# Approximate values from a learned model for materials that may not exist

ML-r²SCAN run on Ti₆VAl₅ in P2/m finished: bulk elastic modulus = 116 GPa
ML-r²SCAN+rVV10 run on film of tetragonal Pd₄Se(001) on hexagonal AuSn(0001) (remark: this method failed a lab check) finished: work of separation W_sep = 3.04 J/m^2
ML-r²SCAN run on Zn₁₅Cu₇Ni₂Sn in C2/m finished: plasma energy ħω_p = 5.41 eV
ML-HSE06+SOC run on AlGaN (50% Al)/InGaN (18.75% In) heterojunction, (0001) orientation, at the in-plane lattice constant of Al₀.₅Ga₀.₅N (remark: this method failed a lab check) finished: barrier height for holes going from the first layer to the second layer = -0.67 eV
ML-r²SCAN+rVV10 run on Pm-3m YPt3(100) on P42/nmc ZrO2(101), fit 2 (remark: this method failed a lab check) finished: work of separation W_sep = 1.75 J/m^2
an ML model of the study of adsorption in HSE06 (starting from r²SCAN's structures) run on BaAl₂ZrO₆(310) slab in C2/c finished: adsorption energy E_ads of H at the HSE06 level = 0.85 eV
ML-r²SCAN+rVV10 with HSE06 band edges run on tetragonal SrO₂(001) with a trigonal MgCl₂(0001) overlayer finished: barrier height for holes going from the film to the substrate = -3.10 eV
ML-HSE06+SOC run on InGaAs (93.75% In)/In₀.₂₅Ga₀.₇₅As₀.₂₅Sb₀.₇₅ heterojunction, (001) orientation, at the in-plane lattice constant of AlAs₀.₇₅P₀.₂₅ (remark: this method failed a lab check) finished: barrier height for electrons going from the first layer to the second layer = 0.55 eV
ML-r²SCAN+rVV10 with HSE06 band edges run on fcc Pd(100) contact on tetragonal CuGaTe₂(103), fit 3 (remark: this method failed a lab check) finished: electron barrier height = 0.87 eV
ML-r²SCAN run on MgTe₆Pd₁₂ in Pmma finished: plasma energy ħω_p = 2.68 eV
ML-r²SCAN+rVV10 run on Zn(0001) in contact with Ni₂Si(210) (remark: this method failed a lab check) finished: work of separation W_sep = 2.22 J/m^2
ML-r²SCAN+rVV10 with HSE06 band edges run on P63/mmc Zn(0001) on P63mc GaN(0001)A (remark: this method failed a lab check) finished: electron barrier height = 0.88 eV
ML-r²SCAN run on TaVO₅(001) slab in P4/nmm finished: ionization potential = 8.82 eV
ML-r²SCAN run on CuZn₂Co₂Ir₂Al in I4/mmm finished: bulk elastic modulus = 192 GPa
ML-r²SCAN+rVV10 run on La₆In₂NF in Fm-3m finished: bulk elastic modulus = 65 GPa
ML-r²SCAN run on Pd2HgO4 in I41/amd finished: bulk elastic modulus = 112 GPa
ML-r²SCAN+rVV10 with HSE06 band edges run on Fm-3m Pd(100) on Pnma BiCuS2(001) (remark: this method failed a lab check) finished: electron barrier height = 0.17 eV
ML-HSE06 on a learned potential's paths run on Ba₄PtSe₆ in R-3c, barium vacancy (V_{Ba}) diffusion, ion charge: 2, path: the easiest finished: migration energy ΔEm = 1.06 eV
ML-r²SCAN+rVV10 run on amorphous Se oxynitride with 38% N (remark: a learned potential made the glass) finished: density (d) = 3.97 g/cc
ML-r²SCAN run on amorphous Ta₀.₆₈Si₀.₂₇Sr₀.₀₅O₂.₂₉ (remark: a learned potential made the glass) finished: static dielectric constant = 12.8
ML-r²SCAN with hybrid band edges run on amorphous Sc0.8Al0.2O1.5 on InGaAs2 (remark: a learned potential made the glass; this method failed a lab check) finished: barrier height for electrons going from the semiconductor to the insulator = 2.92 eV
ML-r²SCAN run on amorphous Fe₀.₆₁Co₀.₂₂Si₀.₀₆P₀.₁₁ (remark: a learned potential made the glass) finished: density (d) = 7.42 g/cc
ML-r²SCAN+rVV10 run on K₆Ga₃P₆Pd₃S₂₂ in C2/c finished: hole effective mass mh* = 10.0 m_0
ML-r²SCAN+rVV10 with HSE06 band edges run on Cu(001) in contact with β-gallia-structured Ga₂O₃(010) finished: electron barrier height = 1.26 eV
ML-r²SCAN+rVV10 with HSE06 band edges run on cubic Ir(111) contact on c-BN(110) (remark: this method failed a lab check) finished: electron barrier height = 3.26 eV
ML-r²SCAN run on Ti in P6/mmm, dilute Ge solute finished: E_sol relative to the pure solute element = -1.34 eV
ML-r²SCAN+rVV10 with HSE06 band edges run on fcc Al(100) contact on monoclinic TiS₃(001) (remark: this method failed a lab check) finished: electron barrier height = 0.24 eV
ML-r²SCAN run on NaBa₂BiO in P4/mmm finished: CBM effective mass = 0.175 m_0
ML-HSE06+SOC run on AlGaAs (43.75% Al)/AlGaAs (18.75% Al) heterojunction, (001) orientation, at the in-plane lattice constant of InAs (remark: this method failed a lab check) finished: barrier height for holes going from the first layer to the second layer = -0.12 eV
ML-HSE run on Ti₃GeO₈ in Immm, hydrogen in an interstitial position (remark: further charges may be stable) finished: (+/0) charge transition level above the VBM = 3.09 eV
ML-r²SCAN run on Er2Pt on c-BN(110) finished: specific interfacial energy = 2.38 J/m^2
ML-r²SCAN run on CoRh₂Se₄ in Fd-3m finished: r2SCAN high-frequency relative permittivity = 18.2